compound  symmetry  method  IP [eV]
KPuTe3Zn(011)  Cmcm  ML-r²SCAN+rVV10  4.79
CaLaO4(111)  Amm2  ML-r²SCAN+rVV10  4.88
Cs2PtSe4Sn(100)  I4/mcm  ML-r²SCAN  4.96
AlBaFSr2Te4(101)  I4/mcm  ML-r²SCAN  5.13